Estimates for ideal, clean interfaces

Formula  Functional  Remark  Work of separation [J/m²]
La(111) on HfC(110) (rock salt structure)  ML-estimated r²SCAN+rVV10  this method has passed no lab check, and failed one on pairs that react  3.72
Ir(001) on a Ta-ended TaN(0001) (tungsten carbide structure) substrate  ML-estimated r²SCAN+rVV10  this method has passed no lab check, and failed one on pairs that react  6.97
cubic CuBr(110)/cubic NaBr(100)  ML-estimated r²SCAN+rVV10  -  0.16
hexagonal Ti<sub>3</sub>Se<sub>4</sub>(10-10)/tetragonal TaTe<sub>4</sub>(100)  ML-estimated r²SCAN+rVV10  -  0.94
Pnma LaBO3(101) on Fm-3m NaI(100)  ML-estimated r²SCAN+rVV10  -  0.4
tetragonal TiAl(110)/rhombohedral CdCl<sub>2</sub>(0001)  ML-estimated r²SCAN+rVV10  this method failed a lab check: work of separation  0.31
cubic YMg(110)/tetragonal NbAs(103)  ML-estimated r²SCAN+rVV10  -  2.5
C2/c Cu6Sn5(110) on Cmcm ScGe(001)  ML-estimated r²SCAN+rVV10  -  2.1